According to ML-HSE06+SOC, the AlAs0.1875Sb0.8125/Al0.4375Ga0.5625As0.5Sb0.5 heterojunction, pseudomorphic on AlAs(001) (remark: this method failed a lab check) has a barrier height for holes going from AlAs0.1875Sb0.8125 to Al0.4375Ga0.5625As0.5Sb0.5 of 0.09 eV. At the ML-HSE06+SOC level, the In0.1875Al0.8125Sb/In0.5625Al0.4375As heterojunction, pseudomorphic on GaSb(001) (remark: this method failed a lab check) shows a barrier height for holes going from In0.1875Al0.8125Sb to In0.5625Al0.4375As of 0.44 eV. According to ML-HSE06+SOC, the ZnSe/GaAs0.75P0.25 heterojunction, pseudomorphic on GaP(001) (remark: this method failed a lab check) has a barrier height for holes going from ZnSe to GaAs0.75P0.25 of -0.78 eV. At the ML-HSE06+SOC level, the In0.1875Ga0.8125Sb/Al0.875Ga0.125Sb heterojunction, pseudomorphic on GaSb(001) (remark: this method failed a lab check) shows a barrier height for holes going from In0.1875Ga0.8125Sb to Al0.875Ga0.125Sb of 0.45 eV. According to ML-HSE06+SOC, the In0.6875Ga0.3125P/In0.25Al0.75Sb heterojunction, pseudomorphic on InP(001) (remark: this method failed a lab check) has a barrier height for holes going from In0.6875Ga0.3125P to In0.25Al0.75Sb of -0.94 eV. At the ML-HSE06+SOC level, the AlAs/In0.875Al0.125As heterojunction, pseudomorphic on GaAs(001) (remark: this method failed a lab check) shows a barrier height for holes going from AlAs to In0.875Al0.125As of -0.78 eV. According to ML-HSE06+SOC, the AlAs0.875Sb0.125/In0.0625Al0.25Ga0.6875As heterojunction, pseudomorphic on GaAs(110) (remark: this method failed a lab check) has a barrier height for holes going from AlAs0.875Sb0.125 to In0.0625Al0.25Ga0.6875As of -0.17 eV. According to ML-HSE06+SOC, the In0.5Ga0.5Sb/InAs heterojunction, pseudomorphic on GaAs0.25Sb0.75(001) (remark: this method failed a lab check) has a barrier height for holes going from In0.5Ga0.5Sb to InAs of 0.84 eV.